Surrogate-model predictions

| crystal | theory | remark | work of separation [J/m²] |
|---|---|---|---|
| CoPt(001) deposited on NaBr(110) | estimated r2SCAN+rVV10 | this method failed a lab check: work of separation | 0.79 |
| LaCd(110) deposited on Ti<sub>2</sub>AlC(0001) | estimated r2SCAN+rVV10 | - | 2.77 |